Crystal, Functional, Remark, Ideal work of separation (W_sep) [J/m²]
CaTiO3(100)/GaAs(111)B, ML-r²SCAN+rVV10, this method failed a lab check, 0.89
BaTiF6(10-10)/SrTiO3(100), ML-r²SCAN+rVV10, this method failed a lab check, 0.78
TiAlN2(001) [rock salt (100)]/TlBiTe2(0001), ML-r²SCAN+rVV10, this method failed a lab check, 0.79
Pm-3m HoTl(110) on Pnma CsPbBr3(010), ML-r²SCAN+rVV10, this method failed a lab check, 1.15
ScRh3(100)/Ge(100), ML-r²SCAN+rVV10, this method failed a lab check, 3.92
"Cu2GeSe3(010)/InGaAs2(001) [zincblende (100)], fit 2", ML-r²SCAN+rVV10, this method failed a lab check, 0.82
WN(0001)/Ca2Sn(100), ML-r²SCAN+rVV10, this method failed a lab check, 2.83
P63/mmc Ti(0001) on I4/mmm Ba2ZrO4(001), ML-r²SCAN+rVV10, this method failed a lab check, 1.51
YNi2(111)/SrSi6N8(100), ML-r²SCAN+rVV10, this method failed a lab check, 3.09
PtCoO2(0001)/ScAlN2(010) [wurtzite (10-10)], ML-r²SCAN+rVV10, this method failed a lab check, 3.81
TiTe2(0001)/Ge(100), ML-r²SCAN+rVV10, this method failed a lab check, 0.62
V5Si3(100)/LaAsTe(001), ML-r²SCAN+rVV10, this method failed a lab check, 2.35
Na(110)/Pd5B2(100), ML-r²SCAN+rVV10, this method failed a lab check, 1.68
BAs(100)/InSe(0001) (P-6m2), ML-r²SCAN+rVV10, this method failed a lab check, 0.31
NaInS2(10-14)/Ag4SiO4(111), ML-r²SCAN+rVV10, this method failed a lab check, 0.92
AuSn(10-11)/ScB2(11-20), ML-r²SCAN+rVV10, this method failed a lab check, 2.67
CrO2(100)/cubic ZrO2(110), ML-r²SCAN+rVV10, this method failed a lab check, 1.31
Co2MnSi(110)/cubic SrZrO3(110), ML-r²SCAN+rVV10, this method failed a lab check, 1.50
"tetragonal GeO2(110)/Sm2O2Se(01-11), fit 2", ML-r²SCAN+rVV10, this method failed a lab check, 0.89
La4Ti3O12(10-14)/ScVO4(110), ML-r²SCAN+rVV10, this method failed a lab check, 1.29
In(110)/PtTe(0001), ML-r²SCAN+rVV10, this method failed a lab check, 0.72
FeB(210)/Ti(0001), ML-r²SCAN+rVV10, this method failed a lab check, 5.25
SnF3(110)/NbAs(101), ML-r²SCAN+rVV10, this method failed a lab check, 1.40
tetragonal ZrO2(001)/cubic CdSe(110), ML-r²SCAN+rVV10, this method failed a lab check, 0.49